Crystal	Space group	Method	Static dielectric constant
KMoSbO5	P21/c	ML-r2SCAN meta-GGA	9.7
Co1 Mg7 O16 V3	P-1, no. 2	ML-r2SCAN+U and HSE06	9.6
Ba1 La2 Se4	I-42d, no. 122	ML-r2SCAN and r2SCAN+rVV10	19.0
As3 Ga1 Sr2 Zn1	Cmc21, no. 36	ML-r2SCAN and r2SCAN+rVV10	17.2